{"formula": "BiPO4", "sg": "C2/c", "xc": "ML-r²SCAN", "frequency of the highest longitudinal optical (LO) mode at the Γ point [1/cm]": 1116}
{"formula": "CaCdO₃S₃Si₂", "sg": "#1", "xc": "ML-r²SCAN", "frequency of the highest longitudinal optical (LO) mode at the Γ point [1/cm]": 1004}
{"formula": "C10H12N2O7", "sg": "P1", "xc": "ML-r²SCAN", "frequency of the highest longitudinal optical (LO) mode at the Γ point [1/cm]": 3540}
{"formula": "LaScGeSe6", "sg": "Pnma", "xc": "ML-r²SCAN", "frequency of the highest longitudinal optical (LO) mode at the Γ point [1/cm]": 308}
{"formula": "N₄Nd₃Sc", "sg": "#8", "xc": "ML-r²SCAN", "frequency of the highest longitudinal optical (LO) mode at the Γ point [1/cm]": 617}
{"formula": "AgCrSe₂", "sg": "#51", "xc": "ML-r²SCAN", "frequency of the highest longitudinal optical (LO) mode at the Γ point [1/cm]": 285}
{"formula": "H₃O₉P₃PbTe₂", "sg": "#8", "xc": "ML-r²SCAN+U", "frequency of the highest longitudinal optical (LO) mode at the Γ point [1/cm]": 3060}
{"formula": "Cl₄O₁₂Ra₈Sc₃Y", "sg": "#2", "xc": "ML-r²SCAN", "frequency of the highest longitudinal optical (LO) mode at the Γ point [1/cm]": 646}
{"formula": "O₅SrZn₄", "sg": "#156", "xc": "ML-r²SCAN", "frequency of the highest longitudinal optical (LO) mode at the Γ point [1/cm]": 610}
{"formula": "Be₃CuInSe₄Te₃V", "sg": "#121", "xc": "ML-r²SCAN+rVV10", "frequency of the highest longitudinal optical (LO) mode at the Γ point [1/cm]": 498}
{"formula": "vacancy-ordered double perovskite Cs₂I₆Zr", "xc": "ML-r²SCAN+rVV10", "frequency of the highest longitudinal optical (LO) mode at the Γ point [1/cm]": 203}
{"formula": "MgNa₂O₂", "sg": "#71", "xc": "ML-r²SCAN", "frequency of the highest longitudinal optical (LO) mode at the Γ point [1/cm]": 661}
{"formula": "ClLaS", "sg": "#129", "xc": "ML-r²SCAN+rVV10", "frequency of the highest longitudinal optical (LO) mode at the Γ point [1/cm]": 326}
{"formula": "GaSnON", "sg": "Pca21", "xc": "ML-r²SCAN+rVV10", "frequency of the highest longitudinal optical (LO) mode at the Γ point [1/cm]": 729}
{"formula": "argyrodite ClLi₆O₅P", "xc": "ML-r²SCAN", "frequency of the highest longitudinal optical (LO) mode at the Γ point [1/cm]": 1079}
{"formula": "Al₄P₆Sr₃", "sg": "#11", "xc": "ML-r²SCAN", "frequency of the highest longitudinal optical (LO) mode at the Γ point [1/cm]": 475}
{"formula": "Al₂Ba₂O₅", "sg": "#46", "xc": "ML-r²SCAN+U", "frequency of the highest longitudinal optical (LO) mode at the Γ point [1/cm]": 830}
{"formula": "Ba₆S₅Te", "sg": "#12", "xc": "ML-r²SCAN+rVV10", "frequency of the highest longitudinal optical (LO) mode at the Γ point [1/cm]": 243}
{"formula": "KZn2(BO3)Cl2", "sg": "R32", "xc": "ML-r²SCAN", "frequency of the highest longitudinal optical (LO) mode at the Γ point [1/cm]": 1303}
{"formula": "BaCs₃I₈Na₃", "sg": "#166", "xc": "ML-r²SCAN+rVV10", "frequency of the highest longitudinal optical (LO) mode at the Γ point [1/cm]": 158}
{"formula": "V2Zn3Ni3OsO12", "sg": "C2/c", "xc": "ML-r²SCAN+U", "frequency of the highest longitudinal optical (LO) mode at the Γ point [1/cm]": 724}
{"formula": "CsHoTe₂", "sg": "#166", "xc": "ML-r²SCAN+rVV10", "frequency of the highest longitudinal optical (LO) mode at the Γ point [1/cm]": 160}
{"formula": "CCl₆K₂O₄S", "sg": "#1", "xc": "ML-r²SCAN", "frequency of the highest longitudinal optical (LO) mode at the Γ point [1/cm]": 1423}
{"formula": "FeGe₂SrTe₄", "sg": "#8", "xc": "ML-r²SCAN+rVV10", "frequency of the highest longitudinal optical (LO) mode at the Γ point [1/cm]": 228}
{"formula": "BiS₂SbSe", "sg": "#62", "xc": "ML-r²SCAN+rVV10", "frequency of the highest longitudinal optical (LO) mode at the Γ point [1/cm]": 298}
{"formula": "Au₂O₂Rb₃Tl₃", "sg": "#26", "xc": "ML-r²SCAN+rVV10", "frequency of the highest longitudinal optical (LO) mode at the Γ point [1/cm]": 485}
{"formula": "LaO₆PdSb", "sg": "#149", "xc": "ML-r²SCAN", "frequency of the highest longitudinal optical (LO) mode at the Γ point [1/cm]": 682}
{"formula": "CuO₃Sr₂", "sg": "#25", "xc": "ML-r²SCAN", "frequency of the highest longitudinal optical (LO) mode at the Γ point [1/cm]": 597}
{"formula": "LaCuSnSeS2", "sg": "P-1", "xc": "ML-r²SCAN", "frequency of the highest longitudinal optical (LO) mode at the Γ point [1/cm]": 295}
{"formula": "NaO₂Y", "sg": "#166", "xc": "ML-r²SCAN+rVV10", "frequency of the highest longitudinal optical (LO) mode at the Γ point [1/cm]": 580}
{"formula": "Ba6BiFe(BO3)6", "sg": "R-3", "xc": "ML-r²SCAN+U", "frequency of the highest longitudinal optical (LO) mode at the Γ point [1/cm]": 1333}
{"formula": "B₃BiO₆", "sg": "#5", "xc": "ML-r²SCAN", "frequency of the highest longitudinal optical (LO) mode at the Γ point [1/cm]": 1536}